Estimated by a model fitted to DFT

Crystal  Theory  Remark  Work of separation [J/m²]
Ir(100) on top of Sr2Sn(001)  surrogate r2SCAN+rVV10  this method failed a lab check: work of separation  3.2
CaF2(111) on top of BaPdS2(110)  surrogate r2SCAN+rVV10  -  0.4
Ti3AlN(110) on top of RbDyS2(10-14)  surrogate r2SCAN+rVV10  this method failed a lab check: work of separation  2
Mg2NF(001) on top of SiC(110) (F-43m)  surrogate r2SCAN+rVV10  -  2.3
Ru(10-11) on top of ZrRh3(111)  surrogate r2SCAN+rVV10  -  5.4
P-3m1 Sb2Te(0001) on R-3m Sb2Te3(0001)  surrogate r2SCAN+rVV10  this method failed a lab check: work of separation  0.4
AgInTe2(110) on top of MgF2(100)  surrogate r2SCAN+rVV10  -  0.3
Zr5Te6(11-20) on top of CdUO4(010)  surrogate r2SCAN+rVV10  this method failed a lab check: work of separation  1.9
Re(0001) on B-ended YB2(0001) (aluminium diboride structure)  surrogate r2SCAN+rVV10  this method has passed no lab check, and failed one on pairs that react  6.2
P6/mmm YCo5(10-10) on Pmn21 Cu2HgSiS4(010)  surrogate r2SCAN+rVV10  this method failed a lab check: work of separation  1.7
LaPd3(111) on top of PdCoO2(0001)  surrogate r2SCAN+rVV10  -  3.7
Im-3m Cs(110) on R-3m Bi(0001)  surrogate r2SCAN+rVV10  -  0.5
Pnma NiSi(111) on P6/mmm HfB2(11-20)  surrogate r2SCAN+rVV10  -  4.2
Pt(001)/MgCO3(10−14)  surrogate r2SCAN+rVV10  this method failed a lab check: a work of adhesion's change between two substrates  0.6
K3As(0001) on top of Ta3N5(110)  surrogate r2SCAN+rVV10  -  0.8
cubic La(111) on top of Cu3Sn(001)  surrogate r2SCAN+rVV10  -  2.3